Estimates, from a fitted model

# ML-estimated highest zone-center phonon frequency [cm⁻¹]; ML-estimated total thermal conductivity [W/(m K)]; ML-estimated bulk modulus [GPa]
ReO | 419 36.2 286
Rb2NaSc0.99Cr0.01Cl6 | 320 1.12 21.8
HfHoSi | 282 11.3 94
NbSr<sub>7</sub>Si<sub>2</sub>P<sub>9</sub> | 524 1.63 53
K2NaGa0.98Cr0.02F6 [Fm-3m] | 548 2.64 49.0
NbLiSe2O7 | 938 1.68 38.6
MoMgPb<sub>2</sub>O<sub>6</sub> | 848 1.51 94
ZnTa<sub>4</sub>LaNaO<sub>13</sub> | 908 1.49 150
Ge<sub>7</sub>P | 362 5.7 67
BaMg<sub>2</sub>Te<sub>3</sub> | 248 1.17 34.3
LaTaS<sub>4</sub> | 406 1.13 70
DyH<sub>3</sub>S<sub>3</sub> | 2382 1.77 37.4
Co<sub>0.1</sub>Fe<sub>2.62</sub>Al<sub>0.12</sub>O<sub>4</sub> | 688 7.8 196
Tm3SiN | 447 13.1 108
HN3 | 3565 3.22 9.3
AsFeS3 | 422 3.12 32.9